Rough figures, taken from calculations and perturbed at random.

The approximate HSE06 hybrid DFT result for the three-dimensional migration energy of beryllium interstitial migration in zinc-blende aluminum arsenide (F-43m, q = +2) is 1.08 eV.
For titanium interstitial migration in zircon-type ZrSiO4 (I41/amd, q = +4) (remark: In r2SCAN a form with the displaced host atom further from the guest, or the host further rearranged, lies up to 0.6 eV below the lowest compact form), the approximate r2SCAN meta-GGA migration barrier along [0 0 1] is about 0.5 eV.
Turning to ruthenium interstitial migration in hexagonal boron nitride (P63/mmc, q = +1, unpaired electrons: 1) (remark: If the spin changes on the way, to 3 unpaired electrons, the barrier in r2SCAN could be as low as 1.15 eV; If the spin changes on the way, to 3 unpaired electrons, the barrier in HSE06 could be as low as 1.23 eV), the approximate HSE06 hybrid DFT energy barrier for migration within the (0 0 1) plane amounts to about 1.91 eV.
We consider F migration by the interstitial mechanism in SnO (P4/nmm, tetragonal, charge -1), for which the approximate r2SCAN meta-GGA energy barrier for migration within the (0 0 1) plane is about 0.12 eV.
